Rough figures, taken from calculations and perturbed at random

Within approximate r2SCAN, the +2 state of interstitial Ca in GaN [P63mc] (wurtzite) is found to have a kinetic barrier to long-range diffusion (within the (0 0 1) plane) of 1.65 eV.

Within approximate r2SCAN, Ni_int [0] in Y3Al5O12 [Ia-3d] (garnet) is found to have a diffusion barrier (in all three dimensions) of 0.38 eV.